ML-r2SCAN meta-GGA predicts that CaSnIrO6 in P-31c, #163 has a shear modulus μ of 50 GPa. ML-r²SCAN+rVV10 predicts that the (112) surface of AgSiTe2 in P43212 (from the bulk band edges) has an ionization energy of 5.33 eV.